Approximate values from a learned model for real and hypothetical materials:

When the Bi (0001)/LaSeF (101̄0) interface is calculated with ML-r2SCAN+rVV10 (remark: this method failed a lab check), the work of separation is 0.24 J/m². When CdGeAs₂ (110) on InPS₄ (100) is calculated with ML-r2SCAN+rVV10 with HSE06 band edges, the valence offset (film less substrate) is 1.78 eV.